# Neural-network predictions for real and hypothetical materials (not calculations)

[ML-r²SCAN+rVV10] amorphous La45Ta38Y17 oxynitride with 47% N (remark: a learned potential made the glass): elastic modulus = 93 GPa